Estimated by a model fitted to DFT

When Zr3AlN(021)/cubic ZrO2(110) is calculated with ML-predicted r2SCAN+rVV10 (remark: this method failed a lab check: work of separation), the work of separation is 2.73 J/m².
We ran ML-predicted r2SCAN+rVV10 on I41/a BaMoO4(001) on Pca21 CoAsS(100) and found that its work of separation is 0.94 J/m².
We ran ML-predicted r2SCAN+rVV10 on TiTc(110)/CaO(100) (remark: this method failed a lab check: work of separation) and found that its work of separation is 0.96 J/m².
We ran ML-predicted r2SCAN+rVV10 on P42/mnm IrO2(110) on I4/mmm Mn2Au(001) and found that its work of separation is 4.43 J/m².